ML-r2SCAN gives SrLa<sub>2</sub>BeSeS<sub>4</sub> [I4/mcm] a magnetic moment of 0.000 μB per atom.
ML-r2SCAN predicts that Y<sub>2</sub>PdZn intermetallic [Amm2] has a formation energy with spin-orbit coupling of -0.65 eV/atom.